formula & symmetry & case & method & remark & result \\
\hline
amorphous As$_{0.12}$S$_{0.88}$ & - & - & ML-r2SCAN+D3 & a learned potential made the glass & predicted bandgap energy with band tails omitted 2.36 eV \\
ordered In$_{0.75}$Ga$_{0.25}$Sb & P-43m & evaluated at temperature T = 300 K & ML-r2SCAN+rVV10 & - & κ$_{L}$ (isotopically pure) 11.8 W/m-K \\